Estimates for ideal, clean interfaces

## zinc(0001) on a lithium metasilicate (100) substrate
surrogate r2SCAN+rVV10 results
remark: this method failed a lab check: a work of adhesion's change between two substrates
work of separation: 0.5 J m⁻²

## R-3m BaGeF6(01-12) on Fm-3m Cs2SnCl6(100)
surrogate r2SCAN+rVV10 results
work of separation: 0.2 J m⁻²